Read every value below as a machine-learned estimate of what the stated method would give, not as a calculation or measurement. Some random noise has been added.

Evaluating the separation energy per unit area (after relaxation, impurity kept on the side that minimizes the energy) for Rh(001) on TiO2(110) (rutile structure) with S impurities at 9.8e14 cm⁻² trapped beneath the film (remark: this method failed a lab check: a work of adhesion's change between two substrates) with ML-estimated r2SCAN+rVV10 gives 0.3 J/m2.
The ML-estimated HSE06 pair binding energy (energy of the isolated neutral defects minus that of the neutral pair) for Mo substituting for In paired with a single Re atom replacing In at nearest-neighbour distance in In0.5Ga0.5As, with In and Ga in alternate (001) planes (the real alloy is mostly random) is about -0.4 eV.
Going by ML-estimated r2SCAN+rVV10, the relaxed film-substrate work of separation for Ba(110) in contact with tungsten carbide-type MoC(10-10) across an interface containing 1.1e15 O atoms per square centimetre (remark: this method has passed no lab check, and failed one on pairs that react) should be 1.07 J/m2.
Evaluating the bulk-to-interface segregation energy for the Ru interstitial at the boundary between Si(111) and a film of Pd5In3 (remark: an idealized interface) with ML-estimated r2SCAN gives -2.2 eV.
For the Au(001)/rock salt-type TiN(001) interface after the addition of F at a dose of 3.7e14 cm^-2 (remark: this method has passed no lab check, and failed one on pairs that react), ML-estimated r2SCAN+rVV10 gives the relaxed work of adhesion as about 0.61 J/m².
System: the Ti5Sn3 (relaxed from COD 1541129)/Si(111) interface with interstitial Ti (remark: an idealized interface); functional: ML-estimated r2SCAN; solute segregation energy (energy with the dopant at its preferred interface site less that with it in the semiconductor): -2.6 eV.
Next is Co2Si-type Ni2Si(210) coated with Cu(111), with B at 6.4 atoms per nm² at the boundary (remark: not checked against measurements), where ML-estimated r2SCAN puts the work of separation (relaxed, with the impurity staying on whichever surface gives the lower energy) at 2.9 J/m².
The ML-estimated HSE06 result for the pair binding energy (energy of the isolated neutral defects minus that of the neutral pair) of Li on the Ga sublattice paired with the Te_O substitutional defect at nearest-neighbour distance in InGaZnO4 (P2/m) is 2.7 eV.
When the 1NN complex of a vacant N site with one Ti atom in an interstitial position in Si2N2O (Cmc21) is treated with ML-estimated HSE06, the pairing energy (isolated neutral defects minus neutral pair, positive if bound) is about 3.24 eV.
For one Cu atom in place of a host Ge atom in the first coordination shell of a single H interstitial in Ge (Fd-3m), the pair binding energy (neutral charge states, negative if unbound) at the ML-estimated HSE06 level of theory is 1.21 eV.
The ML-estimated HSE06 number for the binding energy (neutral pair relative to its separate neutral parts, positive if bound) of the 1NN complex of C at a site normally held by O with one Sc atom in an interstitial position in ZrO2 (P21/c) is 4.95 eV.
For a complex of one Hf atom in place of a host Cd atom and interstitial Li at nearest-neighbour separation in CdTe, the defect binding energy (pair and separate parts all uncharged, positive means bound) expected from ML-estimated HSE06 is 0.6 eV.
With ML-estimated r2SCAN+rVV10, the relaxed separation work for a layer of Al(111) on a substrate of Zr-ended aluminium diboride-type ZrB2(0001) with 9.9 atoms/nm² of B sandwiched between them (remark: this method has passed no lab check, and failed one on pairs that react) is 4.2 J/m².
